monolayer MoS2 on TaC(100); ML-r2SCAN+rVV10 with HSE06 band edges (remark: this method failed a lab check); n-type Schottky barrier height: 0.20 eV
ML Sb2Te3 in contact with W(110); ML-r2SCAN+rVV10 with HSE06 band edges (remark: this method failed a lab check); n-type Schottky barrier height: -0.18 eV
ML ZrS2 in contact with TaS2; ML-r2SCAN+rVV10 with HSE06 band edges (remark: this method failed a lab check); n-type Schottky barrier height: 1.03 eV
ML MoSSe (S side down) in contact with Td-WTe2; ML-r2SCAN+rVV10 with HSE06 band edges (remark: this method failed a lab check); n-type Schottky barrier height: 0.33 eV